Neural-network predictions for known or invented materials (not simulated directly):

Calculations on Sr2ScAg2 (No. 140) with ML-r2SCAN meta-GGA yield a shear modulus G of 13.3 GPa.
With ML-r2SCAN meta-GGA, we obtain for a dilute Ag dopant in fcc Pd an enthalpy of dissolution of the solute from its elemental form of -0.01 eV.
With ML-r²SCAN+rVV10, we obtain for PrAl6InAs8 (P2/c) an E_f of -0.61 eV per atom.
With ML-r2SCAN meta-GGA, we obtain for amorphous SiO2/HfO2 with an oxide layer of 50% Be and 50% P, at 3.6×10¹⁴ cations/cm² (remark: a learned potential made the glass; this method failed a lab check; the HfO2 is largely crystalline) a threshold voltage shift of -0.133 V.
With ML-r²SCAN+rVV10, we obtain for the fcc Rh (110)/fcc Cu (111) interface (remark: this method failed a lab check) a work of separation of 3.82 J/m^2.
Calculations on SrLa4N4(001) (No. 87) with ML-DFT (PBEsol) yield a surface energy of 0.57 J/m^2.
With an ML model of the study of adsorption in HSE06+D4 (starting from r²SCAN's structures), we obtain for La2YMg3C(010) (No. 35) a ΔE_H* (HSE06+D4) of -0.91 eV.
Calculations on a dilute Si dopant in In (No. 139) with ML-r2SCAN meta-GGA yield an enthalpy of dissolution of the solute from its elemental form of 1.24 eV.